SrF₂(111)/SiSe₂(100) interface / ML-r²SCAN+rVV10 with HSE06 band edges / ΔEv (SrF₂ relative to SiSe₂) -3.11 eV
KCl(110)/NaNO₃(101̄1) interface, coincidence cell 2 / ML-r²SCAN+rVV10 with HSE06 band edges / ΔEv (KCl relative to NaNO₃) 0.32 eV
P63mc CuI(11-20) on P-3m1 SrMg2N2(0001) / ML-r²SCAN+rVV10 with HSE06 band edges / ΔEv (CuI relative to SrMg₂N₂) -0.23 eV
cubic PbTiO₃(100)/CuInS₂(101) interface, coincidence cell 2 / ML-r²SCAN+rVV10 with HSE06 band edges / ΔEv (PbTiO₃ relative to CuInS₂) -1.07 eV